# Values estimated by a neural network

Calculations on CrPbAsO6 in P42nm (calculated at 300 K) with ML-r2SCAN+U yield a lattice thermal conductivity (kL) of 12.7 W/(m K).
Calculations on Mg3Be3Hg8Se5S9 in P3m1 with ML-DFT (r2SCAN) yield a highest thickness coupling coefficient k_t² of 1.70 %.
Calculations on the W-Rh-Ir compound WRh5Ir4 in Ibam with ML-DFT (r2SCAN) yield an interband ε2 at 1.5 eV of 52.9.
With ML-DFT (r2SCAN), we obtain for hafnium copper cadmium nitride (Hf4CuCdN2) in P-6m2 a ⟨ε2^inter⟩ (800–2500 nm) of 33.5.
With ML-r2SCAN+rVV10, we obtain for TlAgGa2Cl8 in R-3 a hole effective mass mh* in the (001) plane of 7.6 mₑ.
Calculations on barium protactinium phosphide (Ba2PaP3) in C2/m with ML-r2SCAN shifted to the HSE06 gap with spin–orbit coupling yield an index of refraction at 589 nm of 3.45.
Calculations on CsTlZnBr4 in P21/m with ML-r2SCAN with spin–orbit coupling yield a spin-splitting energy ΔE (CB) of 0.0 meV.
Calculations on calcium magnesium nitride in P-3m1 with ML-DFT (r2SCAN) yield a vibrational free energy at 1000 K of -198 meV/atom.